A fitted model's guesses (not first-principles results).

Q: What does ML-r²SCAN with HSE06 band edges give for the Ti2Ga/Si (001) interface, with Be segregated at the interface (remark: this method failed a lab check)?
A: The electron barrier is 0.34 eV.

Task: estimate the ML-DFT-r2SCAN result for a neutral vacancy on the Ge sublattice (V_Ge) in MgRhGe4 in I4/mcm (Ge-rich).
Answer: formation energy 0.23 eV